Estimates, from a fitted model

For each compound: ML-estimated highest phonon frequency [cm⁻¹]; ML-estimated heat of formation [eV/atom]; ML-estimated Debye temperature [K]
Ca12MoN10 (calcium molybdenum nitride) 765, -1.03, 440
KBrC2 1693, -0.48, 200
Lu2Ta2HNO11 1753, -2.68, 350
H4Yb 1829, -0.40, 350
Na3ScCl6 (sodium scandium chloride) 323, -2.24, 260
SmFeAsO0.97F0.03 466, -1.96, 320
MnZnCO3F2 1468, -2.12, 430
Sr0.9Eu0.1B6 (strontium europium boride) 1259, -0.48, 750
CaFe6 intermetallic (Pm-3m) 328, 0.04, 380
VBr2O 724, -1.54, 190
Cs12VFe4ClO12 688, -1.85, 180
Sr3Se4 (strontium selenide) 201, -1.93, 230
Ga0.65In1.35Se3 (gallium indium selenide) 268, -0.71, 200
NaSi3PO9 1294, -2.91, 570
CuNa(SO4)2 1286, -1.54, 380
NdSn2Si (neodymium tin silicide) (P4/nmm) 256, -0.56, 240